Estimates from a network trained on simulations for known or invented materials (not simulated directly):

| compound | symmetry | case | functional | remark | result |
|---|---|---|---|---|---|
| trigonal Co3MnSe4 | P-3m1 | - | ML-HSE06 | - | predicted band gap 0.10 eV |
| tetragonal Au2CuReTe4 | P-42m | - | ML-r²SCAN and r²SCAN+rVV10 | - | ε(0) 11.0 |
| K4YZnBiO6 | C2 | (111) surface | ML-r2SCAN | - | γ_surf 0.52 J/m2 |
| Os(0001) on NaF(001) (rock salt structure) | - | - | ML-r²SCAN+rVV10 with HSE06 band edges | - | electron barrier height 4.84 eV |
| Os(0001) on LaGaO3(100) (orthorhombic perovskite structure) | - | - | ML-r²SCAN+rVV10 | this method failed a lab check | separation work 1.77 J/m2 |
| Os(0001)/1L-InSe | - | - | ML-r²SCAN+rVV10 | - | unrelaxed work of separation W_sep 2.15 J/m2 |
| amorphous Se0.87Si0.13 | - | - | ML-r²SCAN+D3 | a learned potential made the glass | formation energy -0.09 eV per atom |
| ZrVSi contact to diamond(110) | - | - | ML-r2SCAN | - | interfacial energy 3.49 J/m2 |
| Zr-terminated ZrB2(0001)/Nb(110) interface | - | - | ML-r²SCAN+rVV10 | this method failed a lab check | separation work 4.26 J/m2 |
| Al0.875Ga0.125P0.8125Sb0.1875/In0.375Al0.625As0.125P0.875 interface, coherently strained to (001)-oriented AlAs0.625P0.375 | - | - | ML-HSE06 + spin-orbit coupling | this method failed a lab check | conduction band offset ΔE_c (positive if lower in the first layer) 0.17 eV |
| monoclinic Lu8Sn4Mn3FeO20 | Pm | - | ML-r²SCAN+U | - | bulk elastic modulus 103 GPa |
| a-SiO2/(Ba,Sm)O_x/a-HfO2 (Ba:Sm = 50:50 in the interlayer) | - | - | ML-r2SCAN | a learned potential made the glass; this method failed a lab check; the HfO2 is largely crystalline | ΔV_th -1.003 V |
| RbSnAsO4 | R-3 | (11-20) surface | an ML model of the study of adsorption in HSE06 (starting from r²SCAN's structures) | - | HSE06-calculated sulfur adsorption energy ΔE_S 0.46 eV |
| hexagonal BaTcO3 | P63/mmc | - | ML-r²SCANh | - | electronic dielectric constant 5.98 |
| CsIn5S8 | C2/m | - | ML-r2SCAN | - | bulk elastic modulus 45.7 GPa |
| rhombohedral Sm2Ir3Si | R-3m | - | ML-r2SCAN | - | G 68 GPa |
| amorphous Mg0.54Sc0.24Si0.22O1.34 | - | - | an ML model of a learned potential | - | mass per unit volume 3.11 g/cm^3 |
| tetragonal Zn4AgPb3 | P4/mmm | - | ML-r2SCAN | - | E_form 0.14 eV per atom |
| P6/mmm YGa2(0001) on P63/mmc WS2(0001) | - | - | ML-r²SCAN+rVV10 | this method failed a lab check | ideal work of separation (W_sep) 1.58 J/m2 |
| K0.5Ag0.5Ta0.5Nb0.5O3/YGaO3 on AgTaO3(001) | - | - | an ML model of a dielectric-dependent hybrid + spin-orbit coupling | this method failed a lab check | valence band offset ΔE_v (positive if lower in the second layer) 0.52 eV |
| PrCuGe | P63/mmc | - | ML-r2SCAN | - | G 51 GPa |
| monoclinic SiSeTe | P21/c | - | ML-r²SCAN+rVV10 | - | isotopically pure average lattice thermal conductivity at 300 K (r2SCAN, BTE) 1.47 W/mK |
| monoclinic Ba3SrW2O12 | P21/c | temperature: 300 | ML-r2SCAN | - | isotopically pure average lattice thermal conductivity at 300 K (r2SCAN, BTE) 0.83 W/mK |
| monoclinic K2MgZrMo4O16 | C2 | (101) surface plane, from the bulk band edges | ML-HSE06 | - | IP 8.66 eV |